All results below come from a machine-learned surrogate that estimates what the named method would give; none is a calculation or measurement. Some random noise has been added.

If you need the binding energy (positive if they attract) (between neutral defects) for Mn on the Si site paired with interstitial Co in zinc-blende SiGe (an ordered alloy), ML-hybrid DFT (HSE06) gives 1.9 eV.
In the case of a Li–vacancy defect pair (Liᵢ–v(Si)) in zinc-blende SiGe (compositionally ordered alloy), the binding energy of the complex (> 0 is attractive) for neutral defects from ML-hybrid DFT (HSE06) is 1.8 eV.
For the vacancy-centred C4V cluster in diamond-cubic germanium (Fd-3m) after capturing an interstitial S atom (remark: all defects neutral), the interstitial trapping energy expected from ML-hybrid DFT (HSE06) is 2.88 eV.
Our ML-hybrid DFT (HSE06) estimate of the pair binding energy for neutral pair from neutral constituents (positive means attraction) for Bi on Si's site next to interstitial Zn in zinc-blende SiGe (F-43m, an ordered alloy) is 0.0 eV.
System: O on Si's site next to interstitial Zn in diamond cubic Si (Fd-3m); functional: ML-hybrid DFT (HSE06); binding energy (positive if they attract) (between neutral defects): 2.9 eV.
The short answer is that the ML-hybrid DFT (HSE06) binding energy (positive if they attract) (between neutral defects) for an interstitial Co atom paired with an interstitial W atom in Ge (germanium) is about 1.0 eV.
The entry for the beryllium–sulfur complex (Be_Ge–S_i) in zinc-blende SiGe (ordered alloy) records the ML-hybrid DFT (HSE06) binding energy (positive if they attract) (between neutral defects) as about 1.6 eV.
According to ML-hybrid DFT (HSE06), the binding energy E_b for neutral defects (positive means attraction) for a pair made of a magnesium dopant on a germanium site and interstitial gold in zinc blende Si0.5Ge0.5 (chemically ordered alloy) equals 3.1 eV.
We report the ML-hybrid DFT (HSE06) binding energy E_b for neutral defects (energy cost of separating the pair) for a defect pair of an Al-for-Si substitution and an In-for-Si substitution in zinc blende SiGe (modeled as an ordered alloy) as 0.3 eV.
What does ML-hybrid DFT (HSE06) give for the association energy (neutral defects, positive = bound) of the H-Sn pair ($\mathrm{H_{Si}}$–$\mathrm{Sn_{Si}}$) in zinc-blende Si$_{0.5}$Ge$_{0.5}$ (ordered alloy structure)? about 0.54 eV.
With exchange and correlation described by ML-hybrid DFT (HSE06), the total binding energy (fully separated minus clustered, neutral charge states throughout) for a vacant site bordered by three B and one S in substitutional positions in Ge is 2.8 eV.
Modelling Si (silicon) containing the F_i defect attached to a vacancy whose nearest neighbours include four S with ML-hybrid DFT (HSE06), one finds that the interstitial binding energy (relative to the existing neutral cluster and a distant neutral interstitial, positive if bound) is 1.5 eV.
This section concerns the dopant-decorated vacancy Sb2Ga2V in diamond cubic Si (Fd-3m) (remark: all defects neutral), whose total cluster binding energy in ML-hybrid DFT (HSE06) is about 5.7 eV.
The entry for interstitial H trapped by a vacancy decorated with two S on adjacent substitutional sites in diamond-cubic germanium records the ML-hybrid DFT (HSE06) interstitial trapping energy (energy before capture minus energy after, neutral charge states throughout) as 2.0 eV.
If you need the binding energy (positive if they attract) (between neutral defects) for the (As$_{\mathrm{Si}}$–La$_{\mathrm{Si}}$) defect complex in zinc-blende SiGe (ordered alloy phase), ML-hybrid DFT (HSE06) gives 1.5 eV.
Going by ML-hybrid DFT (HSE06), the binding energy of the added interstitial for interstitial Li trapped by a vacancy decorated with one Ge on adjacent substitutional sites in diamond cubic Si (Fd-3m) (remark: all defects neutral) should be 1.73 eV.
[ML-hybrid DFT (HSE06)] The pair binding energy for neutral defects (energy cost of separating the pair) for the Mn-Bi pair (Mn_Ge–Bi_Ge) in diamond-cubic Ge is 1.09 eV.
Note that the ML-hybrid DFT (HSE06) association energy (> 0 is attractive) for neutral defects for the hafnium-platinum pair (Hf_Si–Pt_i) in zinc-blende SiGe (F-43m, ordered alloy) is 1.69 eV.
